Learned estimates of DFT results for materials that may not exist (not first-principles results):

Compound & Method & Remark & φBn [eV] \\
\hline
ML PtSe2 in contact with PtTe & ML-r2SCAN+rVV10 with HSE06 band edges & this method failed a lab check & 0.84 \\
ML MoSSe (S side down) in contact with graphite & ML-r2SCAN+rVV10 with HSE06 band edges & this method failed a lab check & 0.21 \\
ML ZrNCl in contact with Ir(110) & ML-r2SCAN+rVV10 with HSE06 band edges & this method failed a lab check & 0.12 \\
ML SnO in contact with RuAl(110) & ML-r2SCAN+rVV10 with HSE06 band edges & this method failed a lab check & 1.87 \\
monolayer WSSe (S side down) on IrO2(110) & ML-r2SCAN+rVV10 with HSE06 band edges & this method failed a lab check & 1.41 \\
ML TiS3 in contact with PdTe2 & ML-r2SCAN+rVV10 with HSE06 band edges & this method failed a lab check & 0.34 \\
monolayer PtSe2 on RuAl(110) & ML-r2SCAN+rVV10 with HSE06 band edges & this method failed a lab check & 1.11 \\
ML BiOCl in contact with In(101) & ML-r2SCAN+rVV10 with HSE06 band edges & this method failed a lab check & -0.31 \\